ML-r²SCAN+U predicts that LaNdMnZnO₆ [#14] (remark: without LO-TO splitting) has a highest zone-center phonon of 673 cm-1. ML-DFT (r2SCAN) predicts that Zn solute in Ag at 600 K has a free energy of segregation to grain boundaries of -0.14 eV. ML-r²SCAN+rVV10 predicts that a neutral tin vacancy in cadmium tin selenide CdSnSe₃ [#20] (Sn-rich) has a formation energy of 2.69 eV. ML-r²SCAN+U predicts that Fe₃H₉S₂O₁₅ [#1] has a hole mass of 9.3 m_e. ML-r²SCAN+rVV10 with HSE06 band edges predicts that scheelite ZrGeO₄ (112) grown on orthorhombic MgSiN₂ (010) has a valence offset (film less substrate) of -1.26 eV. ML-r²SCAN+rVV10 predicts that C₁₇H₁₇BrO₄ [#2] has an electron effective mass of 8.8 m_e. ML-HSE06+SOC predicts that the In₀.₁₂₅Al₀.₀₆₂₅Ga₀.₈₁₂₅As/GaAs₁₋ₓPₓ (x = 0.3125) heterojunction, (110) orientation, at the in-plane lattice constant of GaP (remark: this method failed a lab check) has a hole barrier from the first layer into the second of 0.25 eV. ML-r²SCAN+rVV10 gives 1L-PtS₂ on a Co (101̄0) electrode a unrelaxed work of separation of 2.06 J/m². an ML model of a dielectric-dependent hybrid+SOC gives KTaO3/LaScO3 on SrTiO3(001) (remark: this method failed a lab check) a hole barrier from the first layer into the second of -0.29 eV. ML-DFT (r2SCAN) predicts that Ag and Rh on each other's sites in Ag8Rh4B [Fd-3m] (charge: 0) has an energy to exchange two nearby atoms of 0.15 eV. ML-r²SCAN with HSE06's shift predicts that glassy Si₇Sb₅₂Te₄₁ (at.%) (remark: a learned potential made the glass; this method failed a lab check) has an estimated Tauc gap of 0.47 eV. ML-DFT (r2SCAN) predicts that a neutral platinum vacancy in Pt₈GeSi₇ [#147] (Pt-rich) has a formation energy of 1.68 eV. ML-r²SCAN with HSE06's shift predicts that amorphous In27Ta15Te58 (remark: a learned potential made the glass; this method failed a lab check) has an estimated Tauc gap of 0.99 eV. ML-r²SCAN and HSE06 predicts that the barium ruthenium oxide Ba₄Ru₂O₉ [#14] has an electronic permittivity of 4.78. an ML model of the study of adsorption in HSE06+D4 (starting from r²SCAN's structures) gives the (114) facet of calcium cobalt platinum silicide CaCo₂Pt₁₀Si₃ [#123] an adsorption energy of CO by HSE06+D4 of -2.08 eV. ML-r²SCAN+D3 gives glassy Ge₈₇Si₇Se₆ (at.%) (remark: a learned potential made the glass) a formation energy of -0.10 eV/atom. ML-r²SCAN, quasi-harmonic to first order predicts that Mn₁₀Co₉Si₂Os₃ [#44] has a mean linear thermal expansion at 300 K by r2SCAN of 10.0 10⁻⁶/K. ML-r²SCAN+rVV10 gives the calcium–zinc anti-site defect pair in calcium zinc arsenide Ca₂ZnAs₂ [#72] (charge: 0) an energy to exchange two nearby atoms of 2.71 eV. ML-DFT (r2SCAN) gives a neutral niobium vacancy in cobalt niobium oxide CoNbO₄ [#13] (Nb-rich) a formation energy of 13.88 eV. ML-r²SCAN with HSE06 band edges predicts that an arsenic-for-germanium substitution in Y₃CuGeSe₇ [#173] (in the growth that favours it most) (remark: further charges may be stable) has a formation energy with Fermi level in mid gap of 1.06 eV. ML-r²SCAN+U+rVV10 predicts that the uranium tantalum oxide U₂Ta₆O₁₉ [#63] has a formation energy of -3.29 eV/atom. ML-DFT (r2SCAN) predicts that Y5Se6S2 [P4332] has a shear modulus of 19.0 GPa. ML-DFT (r2SCAN) predicts that ZnGa₁₆Ge₁₈Te₂₀ [#29] has a shear modulus of 21.7 GPa. ML-r²SCAN+rVV10 with HSE06 band edges gives Ag(111) on LaOBr(001) (matlockite structure) an electron barrier of 1.36 eV.